Neural-network predictions (not simulated directly).

## junction between Si₁₋ₓGeₓ (x = 0.90625) and InₓAl₁₋ₓAs (x = 0.5625), coherently strained to (001)-oriented In₀.₃₇₅Al₀.₆₂₅As
ML-HSE06 + SOC results
remark: this method failed a lab check
electron barrier from the first layer into the second: 0.2 eV

## junction between AlₓGa₁₋ₓAs (x = 0.1875) and Zn₀.₁₈₇₅Mg₀.₈₁₂₅S₀.₆₂₅Te₀.₃₇₅, coherently strained to (001)-oriented InP
ML-HSE06 + SOC results
remark: this method failed a lab check
electron barrier from the first layer into the second: 0.7 eV

## ZnSe0.5625Te0.4375/In0.125Al0.5625Ga0.3125As0.4375P0.5625 on InP(001)
ML-HSE06 + SOC results
remark: this method failed a lab check
electron barrier from the first layer into the second: -0.2 eV

## Al0.5625Ga0.4375As0.8125P0.1875/In0.8125Ga0.1875As on In0.3Ga0.7As(110)
ML-HSE06 + SOC results
remark: this method failed a lab check
electron barrier from the first layer into the second: -0.8 eV

## junction between InₓGa₁₋ₓAs (x = 0.5625) and GaAs₁₋ₓSbₓ (x = 0.625), coherently strained to (001)-oriented InP
ML-HSE06 + SOC results
remark: this method failed a lab check
electron barrier from the first layer into the second: 0.6 eV

## MgS0.4375Te0.5625/Zn0.25Cd0.75Se on InP0.6875Sb0.3125(001)
ML-HSE06 + SOC results
remark: this method failed a lab check
electron barrier from the first layer into the second: -1.4 eV

## Si0.75Ge0.25/Si0.5Ge0.5 on Si0.625Ge0.375(001)
ML-HSE06 + SOC results
remark: this method failed a lab check
electron barrier from the first layer into the second: 0.2 eV

## junction between In₀.₆₂₅Al₀.₁₈₇₅Ga₀.₁₈₇₅As and In₀.₈₁₂₅Ga₀.₁₈₇₅As₀.₇₅P₀.₂₅, coherently strained to (001)-oriented InP
ML-HSE06 + SOC results
remark: this method failed a lab check
electron barrier from the first layer into the second: -0.2 eV

## junction between CdTe and HgₓMg₁₋ₓTe (x = 0.5625), coherently strained to (001)-oriented Zn₀.₁₈₇₅Cd₀.₈₁₂₅Te
ML-HSE06 + SOC results
remark: this method failed a lab check
electron barrier from the first layer into the second: -0.3 eV

## InAs0.9375P0.0625/In0.625Ga0.375P on InP(001)
ML-HSE06 + SOC results
remark: this method failed a lab check
electron barrier from the first layer into the second: 0.5 eV

## junction between Zn₀.₅Mg₀.₅Se₀.₅Te₀.₅ and In₀.₂₅Ga₀.₇₅As₀.₈₁₂₅Sb₀.₁₈₇₅, coherently strained to (110)-oriented InP
ML-HSE06 + SOC results
remark: this method failed a lab check
electron barrier from the first layer into the second: -1.0 eV

## junction between InₓAl₁₋ₓN (x = 0.25) and AlₓGa₁₋ₓN (x = 0.875), coherently strained to (0001)-oriented In₀.₁₂₅Ga₀.₈₇₅N
ML-HSE06 + SOC results
remark: this method failed a lab check
electron barrier from the first layer into the second: 0.9 eV

## InP/In0.4375Ga0.5625P on AlAs(110)
ML-HSE06 + SOC results
remark: this method failed a lab check
electron barrier from the first layer into the second: 0.3 eV

## junction between In₀.₂₅Al₀.₃₁₂₅Ga₀.₄₃₇₅N and GaN, coherently strained to (0001)-oriented ZnO
ML-HSE06 + SOC results
remark: this method failed a lab check
electron barrier from the first layer into the second: 0.2 eV

## junction between ZnS₀.₂₅Se₀.₅₆₂₅Te₀.₁₈₇₅ and CdSe, coherently strained to (001)-oriented InP
ML-HSE06 + SOC results
remark: this method failed a lab check
electron barrier from the first layer into the second: -0.8 eV

## junction between InₓAl₁₋ₓAs (x = 0.5) and AlₓGa₁₋ₓAs (x = 0.6875), coherently strained to (001)-oriented InP
ML-HSE06 + SOC results
remark: this method failed a lab check
electron barrier from the first layer into the second: 0.2 eV